Estimated by a model fitted to DFT

| Compound | Method | Remark | Ideal work of separation [J/m^2] |
|---|---|---|---|
| ScCl₃ (0001) [R-3] covered by Ca₄P₂O (001) [I4/mmm] | estimated r2SCAN+rVV10 | - | 0.24 |
| Mo₃Al₂C (100) [P4₁32] covered by LaPd₃ (100) [Pm-3m] | estimated r2SCAN+rVV10 | - | 4.21 |
| Ta₂C (01-11) [P-3m1] covered by Nb₂B₃ (010) [Cmcm] | estimated r2SCAN+rVV10 | - | 4.65 |
| GaN (110) [F-43m] covered by CoSn₂ (110) [I4/mcm] | estimated r2SCAN+rVV10 | this method failed a lab check: work of separation | 1.5 |
| Co(0001) on Li2CO3(001) (zabuyelite structure) | estimated r2SCAN+rVV10 | this method failed a lab check: a work of adhesion's change between two substrates | 0.42 |
| Ni (100) [Fm-3m] covered by HfSi (210) [Pnma] | estimated r2SCAN+rVV10 | - | 4.01 |
| Sn (100) on a Zr-terminated ZrB₂ (0001) substrate | estimated r2SCAN+rVV10 | this method has passed no lab check, and failed one on pairs that react | 3.28 |
| CoAl (110) on a Pd-terminated PdCoO₂ (0001) substrate | estimated r2SCAN+rVV10 | this method has passed no lab check, and failed one on pairs that react | 5.02 |
| P21/m TaSe3(001) on Pm-3m NbIr3(110) | estimated r2SCAN+rVV10 | - | 2.47 |
| AlInAs₂ (100) [P-4m2] [zincblende (110)] covered by KH (100) [Fm-3m] | estimated r2SCAN+rVV10 | - | 0.46 |
| KMgF₃ (100) [Pm-3m] covered by YB₂ (11-20) [P6/mmm] | estimated r2SCAN+rVV10 | this method failed a lab check: work of separation | 1.31 |
| I4/mmm HfH2(101) on P63/mmc V2GaC(0001) | estimated r2SCAN+rVV10 | - | 3.54 |
| Cu₂HgSiSe₄ (010) [Pmn2₁] covered by CaI₂ (0001) [P-3m1] | estimated r2SCAN+rVV10 | - | 0.2 |
| ZrTe₃ (10-1) [P2₁/m] covered by ScGe (010) [Cmcm] | estimated r2SCAN+rVV10 | - | 1.5 |
| CaTi₂O₄ (001) [Cmcm] covered by Ti₅Te₄ (110) [I4/m] | estimated r2SCAN+rVV10 | - | 0.9 |
| CoF₂ (101) [P4₂/mnm] covered by MnGa (001) [P4/mmm] | estimated r2SCAN+rVV10 | this method failed a lab check: work of separation | 1.91 |